At the ML-DFT-r2SCAN level, Ta2Ti2AlS8 [Imm2, orthorhombic] shows a bulk modulus of 79 GPa.
According to ML-DFT-HSE06, Ba3Li4Si2N6 [C2/m, monoclinic] has an estimated band gap of 2.69 eV.